Surrogate-model predictions

monoclinic HfO2, nearest-neighbor pair of S replacing an O atom and Be substituting for Hf
functional: surrogate HSE06
binding energy (attraction positive) for Be_Hf(0) + S_O(+6) → Be_Hf–S_O(+6): 4.98 eV

α-quartz SiO2, first-neighbour pair formed by the K_i defect and a single Sb atom replacing Si
functional: ML-estimated HSE06
binding energy, neutral complex from neutral partners: 4.46 eV

4H-SiC, missing C atom next to a Mn interstitial
functional: ML-predicted HSE06
remark: shallow levels aren't counted
transition level above valence band (+1/0): 1.82 eV

rutile GeO2 [P42/mnm], one Na atom in place of a host Ge atom next to substitutional Zn on the Ge site
functional: estimated HSE06
remark: shallow levels aren't counted
ε(-4/-5) referenced to the valence band edge: 2.84 eV

HfZrO4 [Pc], 1NN complex of the Sc_Zr substitutional defect with Re at a site normally held by Zr, an ordered alloy
functional: ML-predicted HSE06
remark: shallow levels aren't counted
transition level below conduction band (-1/-2): 0.89 eV

diamond-cubic Ge [Fd-3m], Ba on Ge's site next to interstitial Li
functional: ML-estimated HSE06
pair binding energy for a Fermi level at the conduction band's bottom: 0.84 eV

β-Ga2O3, Sn on Ga's site next to interstitial Fe
functional: estimated HSE06
binding energy in the neutral charge state: 0.01 eV

Si-I, nearest-neighbour configuration of a single O atom replacing Si and Al substituting for Si
functional: surrogate HSE06
pair binding energy (Al_Si(-1) + O_Si(+1) → Al_Si–O_Si(0)): 1.72 eV

bixbyite In2O3, complex of a Ca_In substitution and a vacancy on the O site
functional: estimated HSE06
binding energy in the neutral charge state: 2.93 eV

corundum (Al2O3), 1NN complex of substitutional P on the O site with C occupying one Al site
functional: ML-HSE06
complex binding energy, C_Al(+1) + P_O(+3) → C_Al–P_O(+4): 2.88 eV

sphalerite ZnTe, B_Zn-F_Te pair
functional: ML-estimated HSE06
remark: shallow levels aren't counted
thermodynamic charge transition level (0/-2) from the valence band: 2.11 eV

wurtzite zinc(II) oxide [#186], pair made of Be in an interstitial position and vanadium in an interstitial position
functional: surrogate hybrid DFT (HSE06)
pairing energy for (Be_i–vanadium_i)^+5 from Be_i^+2 + vanadium_i^+3 (energy cost of separating the pair): -2 eV

diamond, Ba on C's site next to interstitial H
functional: ML-predicted HSE06
charge-conserving binding energy for Ba_C(0) + H_i(+1) → Ba_C–H_i(+1): 3.65 eV

wurtzite GaN [P63mc], Ca on Ga's site next to Re on Ga's site
functional: ML-predicted HSE06
pair binding energy for a Fermi level at the valence band's top: 1.03 eV

InGaZnO4 [P2/m], hafnium on the indium site beside substitutional barium on the zinc sublattice, an ordered alloy
functional: estimated HSE06
stabilization energy of the pair in Ba_Zn(+1) + Hf_In(+1) → Ba_Zn–Hf_In(+2): -0.01 eV

tetragonal rutile SnO2, F at a site normally held by O with a single La atom replacing Sn as its nearest neighbour
functional: surrogate HSE06
energy gain upon F_O(+1) + La_Sn(0) → F_O–La_Sn(+1): 0.65 eV

wurtzite AlN, S_N-C_i complex
functional: ML-estimated HSE06
remark: shallow levels aren't counted
transition level above valence band (0/-1): 3.19 eV

CoSi2 [Fm-3m], vacancy-mediated Mg diffusion, fluorite-type, on Si's site, paired with a vacancy of Si
functional: ML-predicted r2SCAN
rate-limiting migration barrier: 1.89 eV

cubic BN, Cu substituting for B and an interstitial H atom on neighbouring sites
functional: surrogate HSE06
energy gain upon Cu_B(-1) + H_i(+1) → Cu_B–H_i(0): 2.2 eV

bixbyite Sc2O3, nearest-neighbour pair of the C_Sc substitutional defect and Mg substituting for Sc
functional: ML-predicted HSE06
energy released by the reaction C_Sc(+1) + Mg_Sc(-1) → C_Sc–Mg_Sc(0): 0.61 eV

BeO [P63mc], Ga migration by the interstitial mechanism, wurtzite, charge +3
functional: surrogate r2SCAN
migration enthalpy: 1.59 eV

zinc-blende InP [F-43m], one F atom in place of a host P atom with Ni at an interstitial site as its nearest neighbour
functional: ML-HSE06
binding energy (positive if they attract) (Fermi level at the conduction band's bottom): 0.65 eV

hexagonal La2O3, 1NN complex of a single C atom replacing La with As at a site normally held by La
functional: ML-predicted HSE06
remark: shallow levels aren't counted
transition level above valence band (+4/+3): 0.44 eV